A fitted model's guesses for possibly hypothetical materials (not first-principles results).

With ML-DFT-r2SCAN, we obtain for stannite Ag2CdSnS4 a bulk modulus (K) of 58 GPa.
With ML-DFT-r2SCAN, we obtain for cubic CdTe3H9Br3O6 (space group No. 217) a bulk modulus (K) of 22 GPa.
With ML-DFT-r2SCAN, we obtain for monoclinic Ta4Nb5Pt2 (space group No. 12) a bulk modulus (K) of 212 GPa.
Calculations on orthorhombic Mg2PtSn4 (space group No. 38) with ML-DFT-r2SCAN yield a bulk modulus (K) of 60 GPa.
With ML-DFT-r2SCAN, we obtain for trigonal Ta3Re2B2 (space group No. 143) a bulk modulus (K) of 308 GPa.
Calculations on orthorhombic La5Sc4S (space group No. 71) with ML-r2SCAN+rVV10 yield a bulk modulus (K) of 37 GPa.
Calculations on monoclinic Y2V3O9 (space group No. 4) with ML-r2SCAN+U yield a bulk modulus (K) of 172 GPa.
Calculations on Cs3LaP2S8 (space group P21) with ML-r2SCAN+rVV10 yield a bulk modulus (K) of 18 GPa.
With ML-DFT-r2SCAN, we obtain for orthorhombic Y2TaPt4Si3 (space group No. 38) a bulk modulus (K) of 173 GPa.
With ML-r2SCAN+rVV10, we obtain for triclinic C13H7CdAlO5 (space group No. 2) a bulk modulus (K) of 19 GPa.
Calculations on orthorhombic argentous oxide (space group No. 62) with ML-DFT-r2SCAN yield a bulk modulus (K) of 81 GPa.
Calculations on InSi18As6 (space group C2/m) with ML-DFT-r2SCAN yield a bulk modulus (K) of 31 GPa.